Surrogate-model predictions

Tl(0001) on MgO(110) (rock salt structure) / ML-estimated r2SCAN+rVV10 (remark: this method failed a lab check: a work of adhesion's change between two substrates) / ideal work of separation (W$_{sep}$): 0.92 J/m²
ZrSe$_{2}$(0001) [P$\bar{3}$m1]/LaNbO$_{4}$(110) [C2/c] interface / ML-estimated r2SCAN+rVV10 / separation work: 0.46 J/m²
MgCN$_{2}$(01$\bar{1}$2) [R$\bar{3}$m]/La$_{2}$GeI$_{2}$(0001) [R$\bar{3}$m] interface / ML-estimated r2SCAN+rVV10 / separation work: 0.23 J/m²
Mo$_{2}$GaC(0001) [P6$_{3}$/mmc]/Ag$_{3}$PO$_{4}$(110) [P$\bar{4}$3n] interface / ML-estimated r2SCAN+rVV10 (remark: this method failed a lab check: work of separation) / separation work: 2.87 J/m²
Fe$_{3}$Al$_{2}$Si$_{4}$(010) [Cmcm]/ZrSi$_{2}$(010) [Cmcm] interface / ML-estimated r2SCAN+rVV10 / separation work: 2.96 J/m²
YRh$_{2}$(110) [Fd$\bar{3}$m]/Ba$_{2}$ZnN$_{2}$(001) [I4/mmm] interface / ML-estimated r2SCAN+rVV10 (remark: this method failed a lab check: work of separation) / separation work: 1.89 J/m²
Hf$_{2}$Ge(112) [I4/mcm]/SiO$_{2}$(10$\bar{1}$0) [P3$_{2}$21] interface / ML-estimated r2SCAN+rVV10 (remark: this method failed a lab check: work of separation) / separation work: 3.39 J/m²
P-3m1 NiTe2(0001) on Fdd2 Ag2O3(010) / ML-estimated r2SCAN+rVV10 (remark: this method failed a lab check: work of separation) / separation work: 2.59 J/m²
Pm-3m ScRh3(110) on Pnma NdRhO3(100) / ML-estimated r2SCAN+rVV10 (remark: this method failed a lab check: work of separation) / separation work: 3.41 J/m²
MoB$_{2}$(01$\bar{1}$2) covered by Pt$_{3}$Sn(111) / ML-estimated r2SCAN+rVV10 (remark: this method has passed no lab check, and failed one on pairs that react) / ideal work of separation (W$_{sep}$): 3.44 J/m²
Cs$_{2}$P$_{3}$(111) [Fmmm]/CuInSe$_{2}$(101) [I$\bar{4}$2d] interface / ML-estimated r2SCAN+rVV10 / separation work: 0.5 J/m²
Pr$_{2}$O$_{3}$(0001) [P$\bar{3}$m1]/MgGeO$_{3}$(11$\bar{1}$) [C2/c] interface / ML-estimated r2SCAN+rVV10 / separation work: 1.42 J/m²
Cu(100) [Fm$\bar{3}$m]/GaP(111)A [F$\bar{4}$3m] interface / ML-estimated r2SCAN+rVV10 (remark: this method failed a lab check: work of separation) / separation work: 1.94 J/m²
FeNi(101) [P4/mmm]/Mo(110) [Im$\bar{3}$m] interface / ML-estimated r2SCAN+rVV10 / separation work: 4.95 J/m²
Ti$_{3}$InN(111) [Pm$\bar{3}$m]/Ba$_{3}$Nb$_{2}$O$_{8}$(0001) [R$\bar{3}$m] interface / ML-estimated r2SCAN+rVV10 (remark: this method failed a lab check: work of separation) / separation work: 1.06 J/m²
P42/mnm CrO2(110) on P-3m1 CaCd2P2(10-11) / ML-estimated r2SCAN+rVV10 (remark: this method failed a lab check: work of separation) / separation work: 1.07 J/m²